Crystal, Space group, System, Theory, Remark, Result
Pu₃Al₇Ga₂Mo, "P4/mmm, tetragonal", -, ML-r2SCAN meta-GGA, -, E_form -0.4 eV per atom
MnCuAgHgS₄, "I4̄, tetragonal", -, ML-r2SCAN meta-GGA, without LO-TO splitting, highest Γ-point phonon frequency 331 cm^-1
Sr3BiMn8O20, Pca21, -, ML-r2SCAN+U, -, conduction-band effective mass 7 m₀
BiPaV₂O₈, "Pmmn, orthorhombic", "Bi/Pa site exchange, charge: 0", ML-r2SCAN meta-GGA, -, site-exchange energy for two neighboring atoms 1.1 eV
monolayer MoSSe (Se side down) on a NbS₂ electrode, -, -, ML-r2SCAN+rVV10, -, rigid work of separation 0.4 J m⁻²
wurtzite-stannite Cu₂MgSiS₄, -, Li replacing Mg, ML-DD-RSH-CAM, further charges may be stable, trap level E_t − E_v (0/1-) 0.6 eV
Ba₂SnS₃, "Cc, monoclinic", "Sn vacancy migration, ion charge: 2, path: the easiest", ML-HSE06 on a learned potential's paths, -, migration energy ΔE_m 1.3 eV
"ZnSe/AlAs, strained to GaAs (001)", -, -, ML-HSE06 + SOC, this method failed a lab check, conduction band offset ΔE_c (positive if lower in ZnSe) 0.1 eV
"AlAs₁₋ₓSbₓ (x = 0.25)/HgₓZn₁₋ₓS (x = 0.4375), strained to AlAs (001)", -, -, ML-HSE06 + SOC, this method failed a lab check, conduction band offset ΔE_c (positive if lower in AlAs₀.₇₅Sb₀.₂₅) -0.8 eV
non-crystalline Ge₁₈Si₁₂As₁₉Te₄₃Se₈, -, -, ML-r2SCAN+D3, a learned potential made the glass, energy of formation 0.0 eV per atom
W₂B₃Si, "Cmcm, orthorhombic", (010) slab, ML-r2SCAN meta-GGA, -, workfunction 4.7 eV
ordered Mg₂.₅Zn₀.₅In₂, "P4/mmm, tetragonal", -, ML-r2SCAN meta-GGA, -, modulus of rigidity (G) 15 GPa
Ge₂Si₉S₂₀, "I4̄2m, tetragonal", -, ML-HSE06 hybrid DFT, -, estimated energy gap 3.4 eV
AlGaN₂ (0001̄)/Ti₃AlC₂ interface, -, -, ML-r2SCAN with HSE06 band edges, this method failed a lab check, E_c − E_F at the interface 1.2 eV
Ba₂PMoN₅, "Cmc2₁, orthorhombic", -, ML-r2SCAN meta-GGA, without LO-TO splitting, highest Γ-point phonon frequency 1083 cm^-1
In₃Ga₁₀Te₂₂Au₅, "P3, trigonal", -, ML-r2SCAN+rVV10, -, estimated energy gap 0.6 eV